Approximate values from a learned model for known or invented materials.

Within ML-RPBE, the (11-1) surface of Sr3Zn2GaSi (C2/m) is found to have a N adsorption energy (RPBE) of -0.51 eV.
Within ML-RPBE, the (111) facet of Sc6CBi2 (Fm-3m, cubic) is found to have an O adsorption energy (RPBE) of -3.39 eV.